# Estimates from a network trained on simulations for materials that may not exist

Task: estimate the ML-DFT-r2SCAN result for K6CdP2Te (P1, triclinic).
Answer: effective hole mass 6.6 m0